Surrogate-model predictions

With ML-estimated r2SCAN+rVV10, we obtain for Fm3̄m Ca(100) grown on Fm3̄m ZrO₂(110) (remark: this method failed a lab check: work of separation) a work of separation of 1.65 J/m².
Calculations on P2₁/m Pt₆Si₅(001) grown on P6₃/mmc Be(101̄0) with ML-estimated r2SCAN+rVV10 yield a work of separation of 3.49 J/m².
Calculations on I4/mcm Ta₂Si(112) grown on P6₃/mmc Hf₂S(101̄2) with ML-estimated r2SCAN+rVV10 yield a work of separation of 3.84 J/m².
With ML-estimated r2SCAN+rVV10, we obtain for I4̄2d CuInSe₂(110) grown on P4̄m2 AlGaAs₂(100) [zincblende (110)] a work of separation of 1.55 J/m².
With ML-estimated r2SCAN+rVV10, we obtain for P6₃mc Ru₇B₃(101̄0) grown on P4₂/mnm MoO₂(001) a work of separation of 2.68 J/m².
Calculations on Immm V3B4(001) on Pm-3m NdCd(100) with ML-estimated r2SCAN+rVV10 yield a work of separation of 3.1 J/m².
Calculations on Fm3̄m Rb₂O(111) grown on P6̄2m CaAgP(101̄0) with ML-estimated r2SCAN+rVV10 yield a work of separation of 1.08 J/m².
With ML-estimated r2SCAN+rVV10, we obtain for I4/mmm Pr₂O₂Te(103) grown on R3̄m RbTmS₂(101̄4) a work of separation of 1.16 J/m².
With ML-estimated r2SCAN+rVV10, we obtain for Ir(001) bonded to Y₂Si₂O₇(111) (remark: this method failed a lab check: a work of adhesion's change between two substrates) a work of separation of 1.32 J/m².
With ML-estimated r2SCAN+rVV10, we obtain for Fm3̄m Co(100) grown on I4/m Ta₄N₅(001) a work of separation of 2.5 J/m².
With ML-estimated r2SCAN+rVV10, we obtain for I4/mmm NbPd₃(112) grown on P6̄m2 TaN(112̄0) a work of separation of 4.26 J/m².
Calculations on C2/m HgCdO2(100) on R-3m NaTlO2(10-14) with ML-estimated r2SCAN+rVV10 yield a work of separation of 1 J/m².